Surrogate-model predictions

## monoclinic HfO2 (P21/c, no. 14), W–P defect pair (W_Hf–P_O)
estimated HSE06 hybrid DFT results
remark: shallow levels aren't counted
(2−/3−) triple acceptor level above the valence band: 5.6 eV

## 4H-SiC, Li–Ge defect pair (Li_i–Ge_Si)
surrogate HSE06 hybrid DFT results
binding energy Eb for neutral pair from neutral constituents (> 0 is attractive): 0.12 eV

## m-ZrO2, Ge–B defect pair (Ge_Zr–B_Zr)
ML-estimated HSE06 hybrid DFT results
binding energy Eb for B_Zr^• + Ge_Zr^• ⇌ (B_Zr-Ge_Zr)^•• (> 0 is attractive): 0.73 eV